- Al8In6GeIr5Au3 (P4/nbm), pair of Au_Ir and Ir_Au antisite defects, charge: 0: ML-DFT-r2SCAN ΔE for site exchange of a nearby atom pair 0.17 eV
- PbBa3Br8 (I4/mmm): ML-r2SCAN+rVV10 effective mass of holes 1.83 m₀
- Hg2CN2F2 (P21/c): ML-DFT-r2SCAN effective mass of holes 1.42 m₀
- CaB4Te7 (P-3): ML-DFT-r2SCAN (remark: without LO-TO splitting) highest Γ-point phonon frequency 702 cm⁻¹
- ZnY2O4 (C2/m), pair of Y_Zn and Zn_Y antisite defects, charge: 0: ML-DFT-r2SCAN ΔE for site exchange of a nearby atom pair 1.66 eV
- ZnCdTe (Zn content 62.5%)/In0.1875Al0.4375Ga0.375Sb, (001) orientation, at the in-plane lattice constant of Zn0.75Cd0.25Te: ML-HSE06 + SOC (remark: this method failed a lab check) valence band discontinuity ΔEv (positive if higher in Zn0.625Cd0.375Te) -0.55 eV
- bilayer Pd2SbTe2: ML-r2SCAN+rVV10 (remark: this method failed a lab check) work of separation 0.591 J/m2
- AgInP2O7 (silver indium pyrophosphate) (P21/c): ML-DFT-r2SCAN bulk modulus K 76 GPa
- cubic RbI(110)/cubic DyNiSb(110): ML-r2SCAN+rVV10 (remark: this method failed a lab check) work of separation 0.67 J/m2
- Ca3LiK5Ge6As12 (P-62m): ML-DFT-HSE06 predicted electronic band gap 0.60 eV
- GeSe2 (germanium(IV) selenide) (P21/c), B(Ge) defect, in the growth that favours it most: ML-r2SCAN+rVV10 with HSE06 band edges (remark: further charges may be stable) formation energy with the Fermi level at midgap 0.56 eV
- Re(0001) on LiYF4(101) (scheelite structure): ML-r2SCAN+rVV10 with HSE06 band edges n-SBH 4.19 eV
- Mg2AsH (I-42d): ML-DFT-r2SCAN G 27.7 GPa
- KBrF2 (P63/mmc): ML-DFT-r2SCAN effective mass of holes 4.1 m₀
- NiCd3O4 (Cmmm): ML-DFT-r2SCAN effective mass of holes 0.99 m₀
- cubic Nb(100) contact to cubic GaSb(111)A: ML-r2SCAN+rVV10 with HSE06 band edges (remark: this method failed a lab check) n-SBH 0.48 eV
- Au6Al2Ge (C2/m): ML-DFT-PBEsol predicted electronic band gap 0.00 eV
- C7H4BrNO3 (P21/c): ML-DFT-r2SCAN ε_inf 3.19
- GaAu5La6 (Immm): ML-DFT-r2SCAN plasma frequency ωp 3.64 eV
- glassy Sn-Ge-O (cation ratio Sn:Ge = 58:42): ML-DFT-r2SCAN (remark: a learned potential made the glass) low-frequency dielectric constant 11.8
- Mg4RbP3 (P4/mmm): ML-r2SCAN+rVV10 effective mass of holes 1.09 m₀
- AuRh3Pd3CuAl16 (R-3): ML-DFT-r2SCAN bulk modulus K 131 GPa
- P17H16As2S3 (P-1): ML-r2SCAN+rVV10 electron effective mass 2.40 m₀
- La2Ba3S6 (I4/mmm): ML-r2SCAN+rVV10 E_form -2.39 eV/atom